Zr impurity in Co at T = 750 K by ML-r2SCAN → free energy of segregation to grain boundaries -0.98 eV
tetragonal Th4AlGe in I422, tetragonal, V_Ge^{×} defect, germanium-rich environment by ML-r2SCAN → defect formation energy 2.91 eV